Surrogate-model predictions

compound  method  work of interfacial separation [J/m²]
Fm-3m Al(100) on P63/mmc AuSn(10-10)  ML-r2SCAN+rVV10  1.37